Estimates, from a fitted model

For each compound: ML-estimated Debye temperature [K]; ML-estimated Young's modulus [GPa]; ML-estimated enthalpy of formation [eV/at.]; ML-estimated highest phonon frequency [cm⁻¹]; ML-estimated average atomic volume [Å³ per atom]
BaCa2As2, 247, 56, -1.35, 206, 32.5
KCo0.99Zn0.01F3 (Pm-3m), 436, 90, -2.67, 429, 13.48
Sc2CuS4, 341, 80, -1.66, 373, 19.47
MgMn6P2C3O18, 497, 110, -2.19, 1502, 11.15
VCrTe2, 211, 69, -0.44, 258, 21.8
BaCl1.85Br0.15, 212, 36, -2.96, 191, 30.2
LaBiTeSO, 195, 66, -1.76, 443, 25.1
Si3ZnK2Se8, 192, 30, -0.90, 496, 27.3
InIr, 228, 130, -0.20, 167, 16.49
BaInAg, 162, 40, -0.40, 141, 30.3
YSi12Ru4 (Im-3), 573, 240, -0.47, 472, 14.59
Sc2MnZnSnO7, 508, 170, -2.76, 699, 11.78
Y2AlNbO7, 569, 240, -3.55, 877, 11.77
LaRhBi, 199, 90, -0.86, 176, 24.3
As3Er, 257, 100, -0.76, 232, 21.0
YRe2SiN, 343, 260, -0.76, 662, 15.10